Surrogate-model predictions for real and hypothetical materials (not simulated directly):

ML-r2SCAN with HSE06 band edges predicts that substitutional vanadium on the magnesium site in alpha-MgSO<sub>4</sub> (optimal growth conditions for forming the defect) (remark: further charges may be stable) has a formation energy with Fermi level in mid gap of 1.05 eV.